| crystal | method | remark | formation energy [eV atom⁻¹] |
|---|---|---|---|
| Si₀.₇₈La₀.₁₂Al₀.₀₆Ti₀.₀₄OxNy glass (N/(N+O) = 0.12) | ML-r2SCAN | a learned potential made the glass | -2.78 |
| amorphous Mg39Al32As29 oxide | ML-r2SCAN | a learned potential made the glass | -2.70 |
| Si₀.₈₃Al₀.₁₇OxNy glass (N/(N+O) = 0.23) | ML-r2SCAN | a learned potential made the glass | -2.42 |
| amorphous Se63Ti37 oxynitride with 36% N | ML-r2SCAN | a learned potential made the glass | -1.48 |